Output of a DFT surrogate for materials that may not exist (not first-principles results).

copper aluminate (CuAl2O4) [I4_1/amd] by ML-r²SCAN => electron effective mass 3 electron masses
Ba2CrN3 [P-1] by ML-r²SCAN => electron effective mass 1.4 electron masses
RbInFe2Cl8 [C2/m] by ML-r2SCAN+U+rVV10 => electron effective mass 18 electron masses
Mg4Ga6Te13 [I-43m] by ML-r²SCAN => electron effective mass 0.3 electron masses